Surrogate-model predictions for real and hypothetical materials (not first-principles results).

| formula | space group | case | method | RPBE adsorption energy of H [eV] |
|---|---|---|---|---|
| Hf5Te4 | I4/m | (001) surface plane | ML-RPBE | -0.36 |